Estimated by a model fitted to DFT

Compound  Method  Remark  Work of separation (WoS) [J m-2]
orthorhombic LaGaO3(001)/rock-salt KF(100)  ML-predicted r²SCAN+rVV10  -  0.5
orthorhombic V2B3(010)/TaN(10-11) (P-6m2)  ML-predicted r²SCAN+rVV10  -  4.5
Fm-3m Pt(110) on Pnma LaAsTe(101)  ML-predicted r²SCAN+rVV10  this method failed a lab check: work of separation  2.4
tetragonal FePt(101)/cubic BaO(100)  ML-predicted r²SCAN+rVV10  this method failed a lab check: work of separation  0.7